Estimated by a model fitted to DFT

Q: What does ML-estimated r²SCAN+rVV10 give for the orthorhombic TiSi(001)/tetragonal TaO2(100) interface?
A: The W_sep is 1.6 J m-2.

Task: estimate the ML-estimated r²SCAN+rVV10 result for the cubic NbO(100)/monoclinic Ir4Si5(001) interface.
Answer: W_sep 3.7 J m-2

Q: What does ML-estimated r²SCAN+rVV10 give for the tetragonal NbAs(001)/tetragonal ZrAl3(001) interface?
A: The W_sep is 3.4 J m-2.

Q: What does ML-estimated r²SCAN+rVV10 give for the orthorhombic CuSe2(101)/cubic PtSn2(110) interface?
A: The W_sep is 0.7 J m-2.

Q: What does ML-estimated r²SCAN+rVV10 give for the rhombohedral SrCN2(01-12)/orthorhombic BaMgF4(010) interface?
A: The W_sep is 1 J m-2.

Q: What does ML-estimated r²SCAN+rVV10 give for the rhombohedral GeSb2Te4(0001)/trigonal Ge2Sb2Te5(0001) interface?
A: The W_sep is 0.3 J m-2.

Task: estimate the ML-estimated r²SCAN+rVV10 result for the CsCl-type TbMg(100)/tetragonal ZnSiAs2(110) interface (remark: this method failed a lab check: work of separation).
Answer: W_sep 2.5 J m-2

Q: What does ML-estimated r²SCAN+rVV10 give for the monoclinic CoGe(100)/cubic Ir(111) interface?
A: The W_sep is 3.9 J m-2.

Task: estimate the ML-estimated r²SCAN+rVV10 result for WSi2(101) covered by TiAl(101) (remark: this method has passed no lab check, and failed one on pairs that react).
Answer: W_sep 3.4 J m-2

Task: estimate the ML-estimated r²SCAN+rVV10 result for the CdI2-type PdTe2(0001)/cubic Laves phase MgCu2(111) interface.
Answer: W_sep 1.7 J m-2

Q: What does ML-estimated r²SCAN+rVV10 give for P4/mmm TaRu(101) on Fd-3m LaMg2(110)?
A: The W_sep is 2.9 J m-2.

Task: estimate the ML-estimated r²SCAN+rVV10 result for the D8m W5Si3(100)/body-centered cubic Ta(110) interface.
Answer: W_sep 3.7 J m-2

Task: estimate the ML-estimated r²SCAN+rVV10 result for R-3m Bi2Te3(0001) on P21/c Ag2SiS3(10-1).
Answer: W_sep 0.2 J m-2

Task: estimate the ML-estimated r²SCAN+rVV10 result for the orthorhombic IrSi(101)/body-centered cubic Ta(100) interface.
Answer: W_sep 4.6 J m-2

Task: estimate the ML-estimated r²SCAN+rVV10 result for the trigonal Sm2O2S(0001)/tetragonal Cu2S(102) interface.
Answer: W_sep 0.8 J m-2

Task: estimate the ML-estimated r²SCAN+rVV10 result for the rhombohedral KErS2(0001)/low-temperature CrI3(0001) interface.
Answer: W_sep 0.3 J m-2